Surrogate-model predictions

Crystal & Symmetry & System & Theory & Remark & Result \\
\hline
α-Al2O3 & - & nearest-neighbor pair of substitutional F on the O sublattice and Ca at an Al site & ML-predicted HSE06 & shallow levels aren't counted & ε(+2/+1) measured down from the conduction band edge 7.84 eV \\
monoclinic ZrO2 & P21/c & C on O's site next to interstitial N & surrogate HSE06 & - & stabilization energy of the pair in C_O(0) + N_i(-1) → C_O–N_i(-1) 2.27 eV \\
Hf0.5Zr0.5O2 in hafnia's polar orthorhombic form, with Hf and Zr in alternate (001) planes & - & Ca-on-Zr substitution and the Al_Hf substitutional defect side by side & ML-predicted HSE06 & shallow levels aren't counted & position of the -1/-3 level above the VBM 1.74 eV \\
wurtzite GaN & P63mc & Ta occupying one Ga site next to an extra Be atom between lattice sites & ML-HSE06 & - & complex binding energy for total charge 0 0.79 eV \\
bixbyite In2O3 & - & Cl substituting for O beside an Al atom occupying an In site & ML-predicted HSE06 & - & binding energy with the Fermi level at mid-gap 0.38 eV \\
4H-SiC & - & F on Si's site next to Si on C's site & ML-estimated HSE06 & - & complex binding energy, F_Si(-1) + Si_C(0) → F_Si–Si_C(-1) 2.81 eV \\
alpha-quartz SiO2 & - & Ca_Si-Cu_i complex & ML-HSE06 & - & binding energy at E_F = the conduction band's bottom -0.25 eV \\
monoclinic HfO2 & - & complex of a Cu atom occupying a Hf site and Ni substituting for Hf & estimated HSE06 & - & energy released by the reaction Cu_Hf(-2) + Ni_Hf(-2) → Cu_Hf–Ni_Hf(-4) -0.21 eV \\
wurtzite ZnO & P63mc & Cu interstitial beside Si substituting for Zn & ML-estimated HSE06 & - & binding energy of the pair in charge state +1 -0.54 eV \\
zinc-blende InP & F-43m & complex of Ga in place of one In atom and Ga on the P site & estimated HSE06 & - & fixed-charge binding energy for Ga_In(0) + Ga_P(+2) → Ga_In–Ga_P(+2) 0.55 eV \\
Nb & Im-3m & vacancy-mediated Ag_Nb (V_Nb partner), bcc & estimated r2SCAN & - & energy barrier for diffusion (excluding formation) 1.06 eV \\
zinc-blende SiGe & F-43m & Ga_Ge-Sn_Ge complex, an ordered alloy & ML-estimated HSE06 & - & complex binding energy with E_F at mid-gap 0 eV \\